Properties predicted by machine learning for possibly hypothetical materials (not simulated directly).

Within an ML model of a dielectric-dependent hybrid with spin–orbit coupling, SrHfO$_3$/Pb$_{0.5}$Sr$_{0.5}$SnO$_3$ (substrate: SrTiO$_3$(001)) (remark: this method failed a lab check) is found to have a barrier height for holes going from the first layer to the second layer of -0.96 eV.